These calculated values have been blurred a little, so none is exact.

Q: What is the approximate r2SCAN (VASP, relaxed, force limit: 0.015, k points: 3) shift in the Schottky barrier for electrons for Se for Si in plane 2 (site 2, with 2 Ti and 3 Si as neighbours) at a contact of amorphous Ti0.50Si0.50 on Si, sample 14? A: 0.22 eV.
[approximate DFT (r2SCAN)] The change in band lineup (In0.5Ga0.5P minus GaAs) for interfacial B occupying Ga or In lattice sites in the In0.5Ga0.5P/GaAs(001) heterostructure (1.56×10¹⁴ per cm²) is 0.0 eV.
The approximate r2SCAN+rVV10 with HSE06 band edges number for the valence band step from SrFI to BiTeCl of a SrFI/bismuth tellurochloride van der Waals heterostructure (remark: this method failed a lab check: barrier for holes) is about 0.28 eV.
Turning to the S-on-P substitutional defect at the interface of In0.5Al0.5P on (001)-oriented In0.5Ga0.5P (1.55×10¹⁴ per cm²), the approximate DFT (r2SCAN) energy to move the dopant from the main interface site to the P site in the third atomic layer of In0.5Ga0.5P amounts to 0.1 eV.
Next is a complex of silicon-site phosphorus and silicon-site phosphorus (PSi–PSi) in hafnon (HfSiO4), where approximate hybrid DFT (HSE06) puts the metastable (−1/−2) thermodynamic transition level above the valence band edge at 5.91 eV.
Checked the approximate hybrid DFT (HSE06) site-energy difference ΔE (Al0.5Ga0.5As interior − GaAs interior) for Sb in place of As at the interface of Al0.5Ga0.5As on GaAs(001) (1.56×10¹⁴ per cm²) and got about 0.11 eV.
For reference, the approximate HSE06 + spin-orbit coupling valence band step from Ge to Si0.96875Sn0.03125 for Si0.96875Sn0.03125/Ge on Ge(001) is -0.28 eV.
Next is a W0.25Mo0.75S2/molybdenum ditelluride van der Waals heterostructure, where approximate r2SCAN+rVV10 with HSE06 band edges puts the conduction band step from MoTe2 to Mo0.75W0.25S2 at -0.7 eV.
What does approximate r2SCAN+rVV10 give for the interfacial work of separation of La(111) on VSi-ended V3Si(001) (A15 structure)? about 2.9 J m-2.
In this work, the Ea for diffusion for Sn migration by the vacancy mechanism in Ti (P63/mmc, hcp, on Ti's site, paired with a vacancy of Ti) at the approximate DFT (r2SCAN) level is 2.77 eV.
